Surrogate-model predictions

Task: estimate the estimated HSE06 result for a nearest-neighbor pair of a Co atom at an interstitial site and Zr on the Al site in alpha-Al2O3 (R-3c).
Answer: pair binding energy for a Fermi level at mid-gap -0.13 eV

Task: estimate the ML-HSE06 result for the B_C-Pd_C pair in 4H-SiC.
Answer: neutral complex dissociation energy 1.6 eV

Task: estimate the ML-estimated HSE06 result for In on Hf's site next to interstitial N in baddeleyite-type HfO2.
Answer: charge-conserving binding energy for In_Hf(-1) + N_i(-3) → In_Hf–N_i(-4) -0.42 eV

Q: What does ML-predicted HSE06 give for Sb on In's site next to Zr on In's site in bixbyite In2O3?
A: The reaction energy gain for Sb_In(+2) + Zr_In(+1) → Sb_In–Zr_In(+3) is -0.62 eV.

Task: estimate the ML-estimated HSE06 result for Ni on Ga's site next to a vacancy of O in beta-Ga2O3.
Answer: binding energy of the neutral pair 1.72 eV

Q: What does ML-HSE06 give for the Pt_Si-Cl_i pair in diamond cubic Si?
A: The binding energy (positive if they attract) (Pt_Si(0) + Cl_i(+1) → Pt_Si–Cl_i(+1)) is 0.96 eV.

Task: estimate the ML-predicted HSE06 result for the F interstitial paired with one Fe atom in an interstitial position at nearest-neighbour distance in wurtzite GaN.
Answer: E_B (neutral) 2.96 eV

Q: What does ML-estimated HSE06 give for F on O's site next to Na on Hf's site in HfZrO4 (Pc) (an ordered alloy)?
A: The Fermi-level-dependent binding energy at the conduction band's bottom is 0.54 eV.

Q: What does estimated HSE06 give for the P_W-Sb_W complex in 2H-WSe2 (P63/mmc)?
A: The binding energy for E_F pinned at the conduction band's bottom is -0.31 eV.

Task: estimate the ML-estimated HSE06 result for substitutional Ti on the Al site as a nearest neighbour of one In atom in place of a host Al atom in wurtzite AlN.
Answer: binding energy (positive if they attract) (between neutral defects) 0.03 eV

Task: estimate the ML-HSE06 result for Y on Si's site next to interstitial Fe in α-quartz SiO2 (P3221).
Answer: association energy for Y_Si(0) + Fe_i(+2) → Y_Si–Fe_i(+2) 1.43 eV

Task: estimate the ML-estimated HSE06 result for a nearest-neighbor pair of strontium replacing a zirconium atom and iron in place of one zirconium atom in monoclinic ZrO2 (P21/c).
Answer: fixed-charge binding energy (q = 0) 0.94 eV